compound; space group; functional; r²SCAN bandgap including SOC [eV]
C8H15FN6O4Te; P-1, no. 2; ML-r²SCAN with spin–orbit coupling; 3.47
C12H10O2; P-1; ML-r²SCAN with spin–orbit coupling; 2.83
MgZnSn2As2N2; P1, no. 1; ML-r²SCAN with spin–orbit coupling; 0.40
strontium nitrate; Pa-3, no. 205; ML-r²SCAN with spin–orbit coupling; 4.34
Rb2NaCa6Re3O18; P6_3/mmc, no. 194; ML-r²SCAN with spin–orbit coupling; 2.37
RbTl(CN)4; I4_1/a, no. 88; ML-r²SCAN with spin–orbit coupling; 6.26
Na8YBi7Se2S14; R-3m, no. 166; ML-r²SCAN with spin–orbit coupling; 1.17
Zn2Ti2SnO7; Cmcm, no. 63; ML-r²SCAN with spin–orbit coupling; 2.76
CsBeCl3; C2/m, no. 12; ML-r²SCAN with spin–orbit coupling; 6.64
Na2Ga2As2O; C2/m; ML-r²SCAN with spin–orbit coupling; 1.40
C8H8CuF6N4Sr; P-1, no. 2; ML-r²SCAN with spin–orbit coupling; 1.87
SrTc3BiPb3F23; P-1, no. 2; ML-r²SCAN with spin–orbit coupling; 2.36
RbHgH3; Cc, no. 9; ML-r²SCAN with spin–orbit coupling; 2.82
B24H20I2N4O10; P-1, no. 2; ML-r²SCAN with spin–orbit coupling; 3.50
Zn2CdSb4P2; P1; ML-r²SCAN with spin–orbit coupling; 0.38
Tl2InTaS5; Cc, no. 9; ML-r²SCAN with spin–orbit coupling; 1.50
CaGaPaO5; C2/c, no. 15; ML-r²SCAN with spin–orbit coupling; 3.45
AgYP2S6; P-31c, no. 163; ML-r²SCAN with spin–orbit coupling; 2.48
H8C5Se2; P-42_1m, no. 113; ML-r²SCAN with spin–orbit coupling; 3.08
RaIn2S4; Cmcm, no. 63; ML-r²SCAN with spin–orbit coupling; 1.13
Rb4Y2Te5; Cm, no. 8; ML-r²SCAN with spin–orbit coupling; 1.75
Rb2BeSiS4; Fddd, no. 70; ML-r²SCAN with spin–orbit coupling; 3.85
BaSi(SO4)3; R3c; ML-r²SCAN with spin–orbit coupling; 5.73
HgAl2Te4; I-4; ML-r²SCAN with spin–orbit coupling; 1.37
Fr2TlSbF6; Fm-3m, no. 225; ML-r²SCAN with spin–orbit coupling; 2.58
BaBi2V2O9; Cmc2_1, no. 36; ML-r²SCAN with spin–orbit coupling; 2.85
BaPdCl4; Fddd, no. 70; ML-r²SCAN with spin–orbit coupling; 1.59
C8H16CuIN4S2; C2/c, no. 15; ML-r²SCAN with spin–orbit coupling; 3.25
RbK2PSe4; P-42_1c, no. 114; ML-r²SCAN with spin–orbit coupling; 1.86
Cs12K4Hg2Bi6Se17; Cmcm; ML-r²SCAN with spin–orbit coupling; 1.32
In2AlAs3; Imm2, no. 44; ML-r²SCAN with spin–orbit coupling; 0.78
Cu2CdGeTeS3; Cm, no. 8; ML-r²SCAN with spin–orbit coupling; 0.49